Neural-network predictions (not simulated directly).

Calculations on MnCd2PbSe2O12 in P-1 with ML-r²SCAN+U and HSE06 yield a static dielectric constant κ of 14.7.
With ML-DFT-r2SCAN, we obtain for tetragonal Bi2InRuY in I-4m2, tetragonal a plasma energy of 2.86 eV.
Calculations on Co82Ta9Nb9 metallic glass with ML-DFT-r2SCAN (remark: a learned potential made the glass) yield a ΔE_f of 0.08 eV atom⁻¹.
Calculations on the PbSnO3/Sr0.5Pb0.5SnO3 heterojunction, pseudomorphic on BaSnO3(001) with an ML model of a dielectric-dependent hybrid with spin–orbit coupling (remark: this method failed a lab check) yield a valence band step from Sr0.5Pb0.5SnO3 to PbSnO3 of 0.15 eV.
Calculations on cubic AlPdLa6Ba2 in Fm-3m, cubic with ML-DFT-r2SCAN yield a plasma energy of 2.42 eV.
Calculations on hexagonal K3Bi(0001) with a tetragonal TiAl3(001) overlayer with ML-r²SCAN+rVV10 with HSE06 band edges (remark: this method failed a lab check) yield an n-type barrier height of -0.33 eV.
With ML-DFT-r2SCAN, we obtain for trigonal Zr15Ca5Si4C6N10 in P-3m1, trigonal a shear modulus of elasticity of 121 GPa.
With ML-DFT-r2SCAN, we obtain for a dilute Al dopant in cubic rhodium metal (Rh) in Fm-3m, cubic a solution energy relative to the elemental solute of -2.01 eV.